Estimated by a model fitted to DFT

[ML-r2SCAN+rVV10] Al (100)/NdOCl (001) interface (remark: this method failed a lab check: work of separation): ideal work of separation (W_sep) = 0.29 J m⁻²
[ML-r2SCAN+rVV10] P42/mnm TiO2(110) on Pnnm FeAs2(010): ideal work of separation (W_sep) = 0.43 J m⁻²
[ML-r2SCAN+rVV10] Mo₅Si₃ (110)/Ag (110) interface: ideal work of separation (W_sep) = 2.43 J m⁻²
[ML-r2SCAN+rVV10] Ta₅B₆ (010)/NiGe (101) interface: ideal work of separation (W_sep) = 4.35 J m⁻²
[ML-r2SCAN+rVV10] CuAl₂ (110)/CoGe (110) interface: ideal work of separation (W_sep) = 3.26 J m⁻²
[ML-r2SCAN+rVV10] Ti₂N (111)/HfSiS (001) interface: ideal work of separation (W_sep) = 2.16 J m⁻²
[ML-r2SCAN+rVV10] bcc W (100)/RbLuS₂ (101̄1) interface (remark: this method failed a lab check: work of separation): ideal work of separation (W_sep) = 1.17 J m⁻²
[ML-r2SCAN+rVV10] Cu (111)–Si-terminated 312 MAX-type Ti₃SiC₂ (0001) interface (remark: this method has passed no lab check, and failed one on pairs that react): separation work = 3.37 J m⁻²
[ML-r2SCAN+rVV10] Cu₂ZnSnS₄ (001)/Ba₃GeO (010) interface: ideal work of separation (W_sep) = 1.81 J m⁻²
[ML-r2SCAN+rVV10] Fm-3m LiI(100) on I4/mmm Na2HgO2(001): ideal work of separation (W_sep) = 0.23 J m⁻²
[ML-r2SCAN+rVV10] TaN (112̄0) (P6̄m2)/GaAs (110) interface (remark: this method failed a lab check: work of separation): ideal work of separation (W_sep) = 1.73 J m⁻²
[ML-r2SCAN+rVV10] FeCo (110)/TiGa₃ (112) interface: ideal work of separation (W_sep) = 3.83 J m⁻²
[ML-r2SCAN+rVV10] Cu (111)–thortveitite-type Y₂Si₂O₇ (111) interface (remark: this method failed a lab check: a work of adhesion's change between two substrates): separation work = 0.79 J m⁻²
[ML-r2SCAN+rVV10] Co₂Al₉ (001)/Cr₃C₂ (001) interface: ideal work of separation (W_sep) = 4.32 J m⁻²
[ML-r2SCAN+rVV10] HoTe (100)/PtAs₂ (100) interface (remark: this method failed a lab check: work of separation): ideal work of separation (W_sep) = 1.57 J m⁻²
[ML-r2SCAN+rVV10] hexagonal La (0001)/Hf₅Te₄ (110) interface: ideal work of separation (W_sep) = 1.59 J m⁻²
[ML-r2SCAN+rVV10] Ti₃O (0001)/Ti₂InN (0001) interface: ideal work of separation (W_sep) = 4.55 J m⁻²
[ML-r2SCAN+rVV10] Mo₃Al₂C (100)/TiAlN₂ (001) [rock salt (100)] interface: ideal work of separation (W_sep) = 3.85 J m⁻²
[ML-r2SCAN+rVV10] In (001)/Ba₃SnO (100) interface: ideal work of separation (W_sep) = 1.39 J m⁻²
[ML-r2SCAN+rVV10] ZrSi₂ (021)/Sr₂PdO₃ (001) interface (remark: this method failed a lab check: work of separation): ideal work of separation (W_sep) = 1.27 J m⁻²
[ML-r2SCAN+rVV10] MnGa (001)/PtSi (011) interface: ideal work of separation (W_sep) = 3.1 J m⁻²
[ML-r2SCAN+rVV10] Fm-3m KF(100) on Fm-3m Rb2TeCl6(111): ideal work of separation (W_sep) = 0.24 J m⁻²
[ML-r2SCAN+rVV10] Cu₃Sn (100)/V (100) interface: ideal work of separation (W_sep) = 3.2 J m⁻²
[ML-r2SCAN+rVV10] RuB₂ (100)/SrMg₂N₂ (0001) interface (remark: this method failed a lab check: work of separation): ideal work of separation (W_sep) = 2.42 J m⁻²